| Crystal | Space group | System | Theory | Remark | Result |
|---|---|---|---|---|---|
| film of crystalline Ni3Tc on amorphous HfSiO4, interfacial oxygen 4.5 nm⁻² | - | - | ML-r²SCAN | a learned potential made the glass | unrelaxed work of separation 1.40 J/m² |
| Re(0001) coating on MoSi2(001) (molybdenum disilicide structure) | - | - | ML-r2SCAN+rVV10 | this method failed a lab check | work of separation 4.68 J/m² |
| GeNb2O6 | #9 | F dopant on an O site | an ML model of the study of a defect (r2SCAN, against HSE06's band edges, with one trapped carrier's self-interaction removed) | further charges may be stable | defect's formation energy in mid-gap, under the growth that favours it -0.04 eV |
| AgGe3Te4 | #221 | (110) face | ML-r²SCAN | - | surface energy 0.27 J/m2 |
| NiWO(PO4)2 | Pnma | - | ML-r2SCAN+U | - | bulk modulus 68 GPa |
| TlAlY7Te3Se2 | #10 | - | ML-r2SCAN+rVV10 | - | formation energy -1.42 eV/atom |
| Al4W2Hf | #71 | - | ML-r²SCAN | - | plasma frequency 3.65 eV |
| Al2O3-SiO2-MgO-Y2O3 glass (molar ratio 22:42.8:31.4:3.8) | - | - | an ML model of a learned potential | - | density 2.83 g/cm³ |